Rb3LiZr2O6 (C2/m) by ML-HSE06 => predicted VBM–CBM gap 5.41 eV
Ba<sub>2</sub>GdMn<sub>2</sub>O<sub>7</sub> (I4/mmm, No. 139) by ML-HSE06 => predicted VBM–CBM gap 0.00 eV